Estimates, from a fitted model

For each compound: ML-estimated linear thermal expansion coefficient [10⁻⁶/K]; ML-estimated bulk modulus K [GPa]; ML-estimated formation enthalpy [eV/atom]; ML-estimated Debye temperature [K]; ML-estimated volume per atom [Å³]
PrN₂Pt₂C | 10.9, 130, -0.64, 266, 15.40
Sr₃FeSbO₇ | 10.5, 140, -2.56, 447, 13.48
Hf3Sc5N8 [R-3m] | 7.3, 230, -2.13, 617, 11.40
N₂Xe | 36.6, 14, 0.31, 141, 24.2
Ti₁.₈₈Y₀.₁₂N₂O | 9.0, 210, -2.10, 643, 10.62
SrBa₂Sb₂ | 16.5, 27, -1.17, 164, 42.5
Ge₂Ir | 10.3, 170, -0.29, 255, 16.71
Sm₄GaBiS₉ | 11.9, 66, -1.75, 265, 22.7
AsSBr | 29.7, 15, -0.34, 160, 26.1
Ti₃Si₀.₃₄Ge₀.₆₆C₂ | 9.1, 180, -0.90, 729, 12.17
Ti₀.₉₂Nb₀.₀₈ | 9.9, 110, -0.02, 330, 17.58
BaY₆Si₃Au₆O₂₄Br₂ | 9.3, 120, -2.38, 332, 14.50
TiGeO₄ | 6.9, 220, -2.60, 675, 10.06
SiRu2 | 9.3, 250, -0.38, 434, 13.08
Au0.05V0.95 | 8.6, 170, -0.03, 391, 13.94
Dy4Fe2O9 | 8.3, 150, -3.18, 429, 13.33